Estimates, from a fitted model

For each compound: ML-estimated Debye temperature θ_D [K]; ML-estimated volume per atom [Å³]; ML-estimated modulus of elasticity [gigapascals]; ML-estimated melting point [K]
MnGeSe is 250 20.3 69 1088
TiVO$_{4}$Cl is 400 14.88 82 1201
Rh$_{2}$SnBa is 210 23.2 77 1567
IrSnLa is 230 22.7 113 1900
As$_{0.1}$H$_{0.9}$ is 210 11.55 8.8 128
Hf$_{0.16}$Nb$_{0.84}$ is 240 18.70 86 2387
BeF is 570 10.45 85 822
FeRhBi3 is 130 23.2 52 839
Li$_{2}$BIr$_{3}$ is 300 12.72 189 1670
TaCdBa$_{2}$O$_{6}$ is 370 14.73 170 2240
Ba6Ni25Te27 is 200 22.7 60 1245
Pd$_{3}$LaP is 230 17.81 109 1494
PtBaSb$_{2}$ is 210 27.8 73 1470
Rb2Ag3 is 120 33.7 18.4 632
KIn is 160 36.3 20.1 790
BeCu$_{2}$GeS$_{4}$ [I-42m] is 400 17.20 107 1318